{"formula": "Cu₂Ag₃Au₃", "sg": "Immm", "xc": "ML-DFT (r2SCAN)", "−ε′/ε″ (633 nm)": 3.72}
{"formula": "Ti₂V₃W₂", "sg": "R3̄m", "xc": "ML-DFT (r2SCAN)", "net magnetization [μB/atom]": 0.001}